Output of a DFT surrogate

When CsLiF2 (C2/c) is calculated with ML-r2SCAN, the elastic constant C$_{33}$ is 49 GPa.
We ran ML-r2SCAN+rVV10 on Ag$_{2}$Se (disilver selenide) (P-3m1, trigonal) and found that its elastic constant C$_{33}$ is 59 GPa.